Machine-learning estimates, not calculations

V(110)/InTaO4(−111) by ML-predicted r2SCAN+rVV10 (remark: this method failed a lab check: a work of adhesion's change between two substrates) => reversible work per unit area to separate the interface into two free surfaces 3.1 J m⁻²
SiTe2(0001) (P-3m1)/ThTe(110) (Pm-3m) by ML-predicted r2SCAN+rVV10 => work per unit area to separate the interface into two free surfaces 1.6 J m⁻²
I-42d ZnGeAs2(110) on Fm-3m Mg2Sn(110) by ML-predicted r2SCAN+rVV10 => work per unit area to separate the interface into two free surfaces 1.1 J m⁻²
Ni3C(10-14) (R-3c)/HfSe3(001) (P21/m) by ML-predicted r2SCAN+rVV10 (remark: this method failed a lab check: work of separation) => work per unit area to separate the interface into two free surfaces 1.9 J m⁻²
P6/mmm TiB2(0001) on F-43m SiC(111)A by ML-predicted r2SCAN+rVV10 (remark: this method failed a lab check: work of separation) => work per unit area to separate the interface into two free surfaces 5.4 J m⁻²
FeRh(110) (Pm-3m)/CuGaS2(101) (I-42d) by ML-predicted r2SCAN+rVV10 (remark: this method failed a lab check: work of separation) => work per unit area to separate the interface into two free surfaces 1.8 J m⁻²
Ce(111)/Ta-terminated tungsten carbide-structured TaN(0001) by ML-predicted r2SCAN+rVV10 (remark: this method has passed no lab check, and failed one on pairs that react) => reversible work per unit area to separate the interface into two free surfaces 3.6 J m⁻²
Nb21S8(100) (I4/m)/TbN(100) (Fm-3m) by ML-predicted r2SCAN+rVV10 (remark: this method failed a lab check: work of separation) => work per unit area to separate the interface into two free surfaces 2.4 J m⁻²
HfTe2(0001) (P-3m1)/GeO2(101) (P42/mnm) by ML-predicted r2SCAN+rVV10 (remark: this method failed a lab check: work of separation) => work per unit area to separate the interface into two free surfaces 0.3 J m⁻²
Pt(001) on Ru-ended RuSi(111) (caesium chloride structure) by ML-predicted r2SCAN+rVV10 (remark: this method has passed no lab check, and failed one on pairs that react) => reversible work per unit area to separate the interface into two free surfaces 4 J m⁻²
Ru(0001) (P63/mmc)/KErS2(0001) (R-3m) by ML-predicted r2SCAN+rVV10 (remark: this method failed a lab check: work of separation) => work per unit area to separate the interface into two free surfaces 0.4 J m⁻²
NiSb(10-11) (P63/mmc)/TiSi2(001) (Cmcm) by ML-predicted r2SCAN+rVV10 => work per unit area to separate the interface into two free surfaces 2.9 J m⁻²
La(111) on MoC(10−11) (tungsten carbide structure) by ML-predicted r2SCAN+rVV10 (remark: this method has passed no lab check, and failed one on pairs that react) => reversible work per unit area to separate the interface into two free surfaces 3 J m⁻²
InGaP2(112) (P-4m2) [zincblende (110)]/ZnAl2O4(110) (Fd-3m) by ML-predicted r2SCAN+rVV10 => work per unit area to separate the interface into two free surfaces 1.2 J m⁻²
NbPd3(001) (I4/mmm)/BaWO4(112) (I41/a) by ML-predicted r2SCAN+rVV10 (remark: this method failed a lab check: work of separation) => work per unit area to separate the interface into two free surfaces 1.3 J m⁻²
I4/m Ti4O5(001) on I4/m Nb4N5(001) by ML-predicted r2SCAN+rVV10 => work per unit area to separate the interface into two free surfaces 3.8 J m⁻²
W2B(211) (I4/mcm)/Y2BiO2(101) (I4/mmm) by ML-predicted r2SCAN+rVV10 => work per unit area to separate the interface into two free surfaces 1.9 J m⁻²
TiIr3(100) (Pm-3m)/LaTaO4(001) (P21/c) by ML-predicted r2SCAN+rVV10 (remark: this method failed a lab check: work of separation) => work per unit area to separate the interface into two free surfaces 1.8 J m⁻²
Zr(0001) on PtCoO2(01−12) (delafossite structure) by ML-predicted r2SCAN+rVV10 (remark: this method has passed no lab check, and failed one on pairs that react) => reversible work per unit area to separate the interface into two free surfaces 4.4 J m⁻²
SrTl(110) (Pm-3m)/ScAuSn(110) (F-43m) by ML-predicted r2SCAN+rVV10 (remark: this method failed a lab check: work of separation) => work per unit area to separate the interface into two free surfaces 1.8 J m⁻²
ZrGe(110) (Pnma)/InGaN2(010) (Pmc21) [wurtzite (10-10)] by ML-predicted r2SCAN+rVV10 (remark: this method failed a lab check: work of separation) => work per unit area to separate the interface into two free surfaces 2.2 J m⁻²
AlInAs2(100) (P-4m2) [zincblende (110)]/IrF3(10-14) (R-3c) by ML-predicted r2SCAN+rVV10 => work per unit area to separate the interface into two free surfaces 2.7 J m⁻²
NbTe4(111) (P4/mcc)/YRh2(111) (Fd-3m) by ML-predicted r2SCAN+rVV10 => work per unit area to separate the interface into two free surfaces 2.6 J m⁻²
Ru(0001) (P63/mmc)/RbYS2(0001) (R-3m) by ML-predicted r2SCAN+rVV10 (remark: this method failed a lab check: work of separation) => work per unit area to separate the interface into two free surfaces 0.4 J m⁻²
P2/c GdTaO4(010) on Pnma YF3(101) by ML-predicted r2SCAN+rVV10 => work per unit area to separate the interface into two free surfaces 0.9 J m⁻²
Pd7Se4(110) (P21212)/ZrB2(0001) (P6/mmm) by ML-predicted r2SCAN+rVV10 => work per unit area to separate the interface into two free surfaces 4.3 J m⁻²
Mg2PN3(100) (Cmc21)/ScCl3(0001) (R-3) by ML-predicted r2SCAN+rVV10 => work per unit area to separate the interface into two free surfaces 0.3 J m⁻²
Fe(110)/VN(110) by ML-predicted r2SCAN+rVV10 (remark: this method has passed no lab check, and failed one on pairs that react) => reversible work per unit area to separate the interface into two free surfaces 4.2 J m⁻²
MoB(001) (I41/amd)/WC(10-10) (P-6m2) by ML-predicted r2SCAN+rVV10 => work per unit area to separate the interface into two free surfaces 4.9 J m⁻²
Fm-3m K2PtCl6(100) on Cmcm InI(010) by ML-predicted r2SCAN+rVV10 => work per unit area to separate the interface into two free surfaces 0.2 J m⁻²
Fm-3m TiC(100) on R3c Ag3AsS3(11-20) by ML-predicted r2SCAN+rVV10 (remark: this method failed a lab check: work of separation) => work per unit area to separate the interface into two free surfaces 1 J m⁻²
Sr3SiO5(100) (P4/ncc)/K2PtCl4(201) (P4/mmm) by ML-predicted r2SCAN+rVV10 => work per unit area to separate the interface into two free surfaces 0.7 J m⁻²